Machine-learning estimates, not calculations

According to ML-DFT-HSE06, Bi at the C position complexed with N at the C position in 4H-silicon carbide in P6$_{3}$mc, #186 has a binding energy of the complex (Bi$_{\mathrm{C}}^{-}$ + N$_{\mathrm{C}}^{+}$ -> (Bi$_{\mathrm{C}}$–N$_{\mathrm{C}}$)$^{0}$, energy cost of separating the pair) of 0.81 eV.